# Properties predicted by machine learning for real and hypothetical materials

Calculations on an In(110)/TiSi(001) stack with ML-r²SCAN+rVV10 yield a contact potential difference Φ(In) − Φ(TiSi) of 0.1 eV.
With ML-DFT-r2SCAN, we obtain for MgTb [No. 57] a maximum plasma frequency of 2.7 eV.